ML-DD-r²SCANH predicts that Cs$_{2}$Zr$_{4}$O$_{9}$ (cesium zirconium oxide) in C2/m, No. 12 has a smallest vertical gap relative to the band gap E$_{g}$, both from DD-r2SCANH of 0.056 eV. ML-r²SCAN+rVV10 predicts that ZnLu$_{2}$Te$_{4}$ (zinc lutetium telluride) in I$\bar{4}$, No. 82 has a zero-point energy of 19.5 meV per atom. ML-r²SCAN with HSE06 band edges predicts that AlN(10$\bar{1}$0) with a VRh$_{3}$ overlayer (remark: this method failed a lab check) has a p-type Schottky barrier of 2.69 eV. ML-r²SCAN gives Gd2NbZnMo10N9 in P63/mmc a hyperbolic bandwidth of 0.000 eV. ML-r²SCAN predicts that the (010) surface of CuTiO3 in P-1 has a tensile surface stress τ averaged over in-plane directions of 1.16 N/m. ML-r²SCAN gives La$_{2}$Yb$_{3}$Co$_{12}$P$_{39}$ (lanthanum ytterbium cobalt phosphide) in C2, No. 5 a CIE 1976 lightness of 72.0. ML-r²SCAN+rVV10 predicts that AcAsS$_{4}$ in P$\bar{1}$, No. 2 has a cell volume per atom of 26.8 A^3/atom. ML-r²SCAN gives Mg$_{5}$SiZn$_{4}$ in P4mm, No. 99 a −ε′/ε″ (633 nm) of 1.34. ML-r²SCAN+rVV10 predicts that a-As$_{3}$Sb$_{4}$Te$_{3}$ (remark: a learned potential made the glass) has a mean coordination number (MCN) of 2.9. ML-r²SCAN shifted to the HSE06 gap gives NbLi6RbO6 in #2 an Abbe number of 38.0. ML-r²SCAN+rVV10 predicts that CaCuBiSb (calcium copper bismuth antimonide) in P4/nmm, No. 129 has a Fermi-level density of states of 0.433 per eV per atom. ML-r²SCAN gives La$_{5}$Y$_{3}$Se$_{8}$ (lanthanum yttrium selenide) in R$\bar{3}$m, No. 166 a ⟨ε$_{2}$^inter⟩ (800–2500 nm) of 3.0. ML-r²SCAN+rVV10 gives Y$_{7}$NiBr$_{12}$ (yttrium nickel bromide) in R$\bar{3}$, No. 148 a J$_{s}$ of 0.016 T. ML-r²SCAN+U and HSE06 gives Li4ScCr3Si4O16 in P2 an absolute infrared intensity of the most intense band of 2729 km/mol. ML-r²SCAN predicts that Hf4BiAsSb2 in P-6m2 has a Θ$_{D}$ of 263 K. ML-r²SCAN+rVV10 shifted to the HSE06 gap predicts that GeCl$_{4}$H$_{10}$F$_{6}$ in P2$_{1}$/c, No. 14 has an estimated offset of the absorption onset above the band gap of 0.222 eV. ML-r²SCAN gives NaNd$_{7}$Sc$_{4}$Zn$_{28}$Co$_{8}$ in Imm2, No. 44 a reflectance dip wavelength of 522 nm. ML-r²SCAN predicts that the Co-Ru-Al compound CoRu$_{2}$Al$_{3}$ in P4/mmm, No. 123 has a ⟨ε$_{2}$^inter⟩ (800–2500 nm) of 23.9. ML-r²SCAN gives the La-Ru-Pt-W compound LaRu$_{3}$Pt$_{15}$W$_{3}$ in I4$_{1}$/acd, No. 142 a free-carrier plasma energy without interband screening of 3.03 eV. ML-r²SCAN gives Ba2SrAl6O12 in R-3c a r2SCAN gap without SOC of 4.72 eV. ML-r²SCAN+SOC gives Ge$_{21}$H$_{14}$BrNO in P$\bar{1}$, No. 2 a SOC-induced spin-splitting parameter α (conduction band) of 0.0000 eV Å. ML-r²SCAN gives PdZr2Ga in P4mm a stiffness matrix element C$_{66}$ of 52.6 GPa. ML-r²SCAN+SOC predicts that Li$_{3}$B$_{7}$O$_{12}$ in P$\bar{4}$m2, No. 115 has a valence-band spin splitting of 0.00 meV. ML-r²SCAN gives Ba$_{2}$Si$_{5}$N$_{8}$ in Pmn2$_{1}$, No. 31 an electron polaron mass of 2.19 m_0. ML-r²SCAN predicts that Na$_{3}$NbO$_{4}$ (sodium niobium oxide) in P2/c, No. 13 has a r2SCAN gap without SOC of 4.49 eV. ML-r²SCAN+rVV10 shifted to the HSE06 gap predicts that Ag2CdP2S6 in C2/c has an α$_{dir}$(589 nm) of 0.0 per μm. ML-r²SCAN predicts that Sr$_{2}$(CO$_{3}$)I$_{2}$ in Pbcn, No. 60 has a c-axis hole effective mass of 3.1 m_0. ML-r²SCAN predicts that Ca$_{2}$LaPd$_{2}$S (calcium lanthanum palladium sulfide) in P$\bar{3}$1m, No. 162 has a shear-wave speed c$_{s}$ of 2.02 km/s. ML-r²SCAN predicts that Cu$_{11}$O$_{6}$ (copper oxide) in P2$_{1}$/c, No. 14 has a B/G of 6.89. ML-r²SCAN gives La$_{4}$V$_{2}$AgPtRh$_{4}$ in C2/c, No. 15 a √⟨v_F²⟩ of 2.23 ×10⁵ m/s. ML-r²SCAN+rVV10 predicts that Sr$_{4}$Sb$_{2}$S in I4/mmm, No. 139 has an energy difference between the first and second conduction bands of 0.27 eV. ML-r²SCAN predicts that YMg3ScIn3 in P1 has a worst-axis ρ$_{0λ}$ of 26.4 ×10⁻¹⁶ Ω m².